Machine-learning estimates, not calculations

surrogate HSE predicts that Hf on Ga's site next to interstitial Co in beta-Ga2O3 in C2/m (remark: shallow levels aren't counted) has a (3+/2+) charge transition level above the VBM of 2.09 eV.